Learned estimates of DFT results for real and hypothetical materials (not first-principles results)

ML-r2SCAN run on amorphous N88W12 oxide (remark: a learned potential made the glass) finished: static relative permittivity = 8.1
ML-r2SCAN on a learned potential's paths run on V3Ge (Pm-3n), vacancy-mediated vanadium self-diffusion, path: the easiest finished: diffusion energy barrier = 0.60 eV
ML-r2SCAN run on TaRuAs (210) (F-43m) finished: E_surf = 2.27 J/m2
ML-r2SCAN+rVV10 with HSE06 band edges run on Pnma PtSi(101) on P4/ncc Sr3SiO5(101) (remark: this method failed a lab check) finished: n-SBH = 2.74 eV
ML-r2SCAN run on CuBaInS3 (Cm) finished: static dielectric constant = 12.8
ML-r2SCAN+D3 run on amorphous Ge36Se33As24S7 (remark: a learned potential made the glass) finished: estimated E_gap (excl. tail states) = 1.40 eV
ML-r2SCAN run on GaSi3 (Pmma) finished: mean linear CTE at 300 K = 6.3 ppm/K
an ML model of a learned potential run on amorphous Si0.68Ta0.2Al0.12O1.11N0.62 finished: dens. = 3.87 g/cm3